At the ML-DFT (r2SCAN) level, La1 Mg4 Y1 (F-43m, #216) shows a 44 component of the elastic stiffness tensor in Voigt notation of 24.8 GPa.

At the ML-DFT (r2SCAN) level, SrNi2P2 (Pnma) shows a 44 component of the elastic stiffness tensor in Voigt notation of 62.2 GPa.

At the ML-DFT (r2SCAN) level, Ag2 Er1 Ga1 S4 (P1, #1) shows a 44 component of the elastic stiffness tensor in Voigt notation of 19.7 GPa.

At the ML-DFT (r2SCAN) level, Ag2 Ni1 O2 Se2 Sr2 (I4/mmm, #139) shows a 44 component of the elastic stiffness tensor in Voigt notation of 36.6 GPa.

At the ML-DFT (r2SCAN) level, Sb5 Zr4 (I4/m, #87) shows a 44 component of the elastic stiffness tensor in Voigt notation of 39.2 GPa.

At the ML-DFT (r2SCAN) level, CaMg3Al6Ga2Au4 (P4/nmm) shows a 44 component of the elastic stiffness tensor in Voigt notation of 37.6 GPa.

At the ML-DFT (r2SCAN) level, Ca1 Hg1 (Pm-3m, #221) shows a 44 component of the elastic stiffness tensor in Voigt notation of 29.2 GPa.

According to ML-DFT (r2SCAN), As2 Ba1 O8 Sn1 (C2/m, #12) has a 44 component of the elastic stiffness tensor in Voigt notation of 40.0 GPa.

According to ML-r²SCAN+U, AcMn3Cr4O12 (Im-3) has a 44 component of the elastic stiffness tensor in Voigt notation of 108.8 GPa.

According to ML-DFT (r2SCAN), In2Ga2GeRh (P-6m2) has a 44 component of the elastic stiffness tensor in Voigt notation of 27.3 GPa.

At the ML-DFT (r2SCAN) level, Ca17Y10Si4Ge28 (Immm) shows a 44 component of the elastic stiffness tensor in Voigt notation of 41.9 GPa.

According to ML-r²SCAN+rVV10, As3 Ga5 S3 (Pmm2, #25) has a 44 component of the elastic stiffness tensor in Voigt notation of 33.3 GPa.

At the ML-DFT (r2SCAN) level, Fe5 Na1 O9 Pb1 (P2_1/c, #14) shows a 44 component of the elastic stiffness tensor in Voigt notation of 45.0 GPa.

At the ML-DFT (r2SCAN) level, Fe1 La1 Pt12 V2 Y2 (F-43m, #216) shows a 44 component of the elastic stiffness tensor in Voigt notation of 84.8 GPa.

According to ML-DFT (r2SCAN), Ir5 Ni3 (Cmmm, #65) has a 44 component of the elastic stiffness tensor in Voigt notation of 193.3 GPa.

According to ML-DFT (r2SCAN), Be13 Np1 (Fm-3c, #226) has a 44 component of the elastic stiffness tensor in Voigt notation of 129.0 GPa.